Estimates, from a fitted model

For each compound: ML-estimated zero-frequency dielectric constant; ML-estimated volume per atom [Å³/atom]; ML-estimated ΔH_f [eV atom⁻¹]; ML-estimated highest zone-centre phonon frequency [cm^-1]
IrS1.9Sb0.1: 16.7, 17.05, -0.47, 440
KCr3S5: 12.2, 18.76, -1.05, 390
Sr3P2S8: 10.1, 24.3, -1.45, 600
NaBaVO4: 11.4, 15.33, -2.79, 880
La5Ru2KS5O7: 15.8, 17.85, -2.57, 610
CuNi2F6: 4.92, 11.07, -2.17, 560
LaRbSe2O8: 10.1, 15.30, -1.81, 920
MgNi7O8: 11.3, 9.20, -1.47, 520
GdCa4Bi3O10: 18.9, 15.89, -2.51, 660
KCaF3: 7.1, 16.75, -3.74, 380
ClO2F: 4.04, 15.81, -0.27, 1300
LaTbSe3: 20.2, 26.5, -2.18, 210
CsVZnO4: 7.9, 18.13, -2.31, 920
HoO12Sr3V3: 10.5, 14.57, -3.08, 910
Ba2CuSi2Pb3S10: 21.4, 24.9, -1.09, 610
Al0.37Ga0.63PO4: 5.3, 12.92, -2.67, 1200
Li4CoMoO6: 14.0, 8.99, -2.10, 770
Pr9V4Cl3O34: 12.2, 14.55, -2.74, 1000
K2HfCO5: 10.0, 14.50, -2.58, 1400
YTi5MnAs2NO9: 24.2, 12.80, -2.64, 770
SrHg3(GeSe3)4: 15.6, 26.8, -0.52, 320
Er2S3O9: 7.3, 14.75, -2.38, 1100
Sr3LuTm3O9: 19.0, 15.04, -3.64, 690
Nd4Gd2SnBr2O10: 16.7, 16.54, -3.30, 640
LaGdO3: 28.3, 15.52, -3.78, 580
Fe2Se3: 16.2, 18.20, -0.35, 280
ScCoCu2F9: 6.5, 12.40, -2.68, 640
Sr2H4S3O11: 7.2, 12.03, -1.90, 2200
Co1.3In1.7O4: 11.2, 11.99, -1.68, 620
Ba2DyNbY0.0011Ce0.0169O6.04: 41.1, 15.12, -3.42, 810
BaSiS3: 10.3, 25.8, -1.65, 610
Cd2Cu2P5Cl3O15: 6.8, 13.43, -2.01, 1200